YPaCo (Pnma, no. 62) by ML-DFT-r2SCAN => bulk modulus 84 GPa
Y4NiW2Br2O18 (Fmm2, no. 42) by ML-r2SCAN+U => bulk modulus 101 GPa
La5Ni4GaZr15 (I4, no. 79) by ML-DFT-r2SCAN => bulk modulus 76 GPa
LaPt2O4 (I41/a, no. 88) by ML-DFT-r2SCAN => bulk modulus 160 GPa